Compound; Symmetry; System; Theory; Remark; Result
a-In0.43Ge0.33Si0.24Ox; -; -; ML-r2SCAN+rVV10; a learned potential made the glass; E 81 GPa
trigonal CuNiSiSr; P-3m1; neutral Sr vacancy, Sr-rich; ML-DFT-r2SCAN; -; E_f 2.87 eV